{"compound": "rhombohedral Zr₃Ni₃Se₃S₄", "space_group": "R3m", "method": "ML-hybrid DFT (HSE06)", "predicted Eg [eV]": 0.00}
{"compound": "Ir(001) on MoN(10−11) (δ-MoN structure)", "method": "ML-r²SCAN+rVV10", "remark": "this method failed a lab check", "work of separation W_sep [J/m^2]": 4.68}